# Properties predicted by machine learning for real and hypothetical materials

Within ML-DFT-r2SCAN, the interface between Pd₃Hf and amorphous HfO₂, with 7 interfacial O atoms per nm² (remark: a learned potential made the glass) is found to have an unrelaxed work of separation of 3.92 J/m2.